Estimated by a model fitted to DFT

When Ti replacing a C atom beside a P atom occupying a C site in 4H-SiC is calculated with surrogate HSE06, the binding energy (attraction positive) for P_C(+1) + Ti_C(-1) → P_C–Ti_C(0) is 0.44 eV.
We ran estimated HSE06 on the N_O-Sn_La pair in hexagonal La2O3 in P-3m1 and found that its complex binding energy, N_O(-1) + Sn_La(+1) → N_O–Sn_La(0) is 0.85 eV.